Rough figures, taken from calculations and perturbed at random.

For F migration by the interstitial mechanism in SrTiO3 (I4/mcm, tetragonal, charge +1) (remark: r2SCAN's barrier changed by +0.56 eV from the smaller supercell to the larger, so it may not be converged in the cell's size; At the highest saddle the closed shell isn't the lowest electronic state), the approximate hybrid DFT (HSE06) 3D migration barrier is about 2.82 eV.
Turning to P for Si in plane 4 (site 1, with 4 Si as neighbours) at a contact of amorphous Ti0.50Si0.50 on Si, sample 11, the approximate r²SCAN (VASP, relaxed) change in electron Schottky barrier height amounts to -0.3 eV.
Density functional theory with approximate DFT (r2SCAN) puts the 3D migration barrier for tin hopping between interstitial positions in bixbyite yttria (neutral charge state) (remark: The lowest form's or the saddle's largest moves, in the smaller cell and then in HSE06, add up to over 0.8 Å, so HSE06's value is less sure) at 1.57 eV.
For Se in place of As or P at the interface of In0.5Ga0.5As on InP(001) (1.43×10¹⁴ per cm²), the segregation energy from bulk InP expected from approximate hybrid DFT (HSE06) is about -0.09 eV.
This section concerns Dy₂O₃(110) (Ia3̄) deposited on RbDyS₂(112̄0) (R3̄m) (remark: 4f levels left out), whose E_c(Dy₂O₃) - E_c(RbDyS₂) in approximate r²SCAN+rVV10 with HSE06 band edges is 0.65 eV.
Applied to the O_As–V_Ga pair in ZB gallium(III) arsenide (remark: v_Ga can rearrange into a lower defect), approximate hybrid DFT (HSE06) gives the binding energy of the complex for neutral defects (> 0 is attractive) as 2.8 eV.
The value we adopt for the approximate r²SCAN+rVV10 with HSE06 band edges E_v(Ca(OH)₂) - E_v(AlOCl) of an AlOCl/Ca(OH)₂ heterobilayer (remark: this method failed a lab check: barrier for holes) is about 3.0 eV.
Checked the approximate r²SCAN+rVV10 work of separation for C2/c CaAl4O7(100) on P42/mnm TiO2(101) and got 1.9 J/m².
Density functional theory with approximate hybrid DFT (HSE06) puts the metastable (+1/+2) double donor level below the conduction band for the F_N–F_N pair in α-gallium(III) nitride at 0.82 eV.
With the approximate hybrid DFT (HSE06) functional, the 2D migration barrier in the (0 0 1) plane for chromium hopping between interstitial positions in wurtzite aluminum nitride (3+ charge state, unpaired electrons: 3) works out to about 2.31 eV.
For the binding energy of the complex for neutral defects (> 0 is attractive) of the B_Mg–N_O pair in magnesia (No. 225), approximate hybrid DFT (HSE06) yields 5.31 eV.
In approximate PBE0, the (−2/0) transition level above the valence band associated with the O_N–Hᵢ pair in sinoite (disilicon dinitride oxide) (remark: the host may rearrange around O_N–H_i(-2)) is about 6.19 eV.
